Rough figures, taken from calculations and perturbed at random

monoclinic HfO2 [P21/c], interstitial F next to interstitial H by approximate HSE06 (remark: F_i–H_i can rearrange into a lower defect; the host may rearrange around F_i(0); F_i can rearrange into a lower defect) → binding energy of the complex (neutral defects, isolated defects minus complex) 4.03 eV